Machine-learning estimates, not calculations

Q: What does ML-estimated HSE06 give for La on Hf's site next to interstitial K in monoclinic HfO2 (P21/c) (remark: shallow levels aren't counted)?
A: The transition level above valence band (+2/+1) is 0.22 eV.

Task: estimate the estimated HSE06 result for C on Se's site next to Re on W's site in bulk 2H-WSe2 (remark: shallow levels aren't counted).
Answer: ε(+1/0) referenced to the valence band edge 0.03 eV

Q: What does surrogate HSE06 give for Na replacing a Ga atom beside F at an O site in beta-Ga2O3 (C2/m) (remark: shallow levels aren't counted)?
A: The transition level above valence band (+2/+1) is 0.18 eV.

Task: estimate the surrogate HSE06 result for the Ge_Al-Na_Al pair in zinc-blende AlAs (remark: shallow levels aren't counted).
Answer: ε(+1/0) above the valence band maximum 0.21 eV